Rough figures, taken from calculations and perturbed at random

{"formula": "m-zirconia", "case": "zirconium-site tantalum next to oxygen-site carbon", "xc": "approximate HSE", "(+5/-1) thermodynamic transition level above the valence band edge [eV]": 2.73}
{"formula": "silicon (Si)", "case": "vanadium interstitial", "xc": "approximate HSE", "(+1/0) thermodynamic transition level above the valence band edge [eV]": 1.27}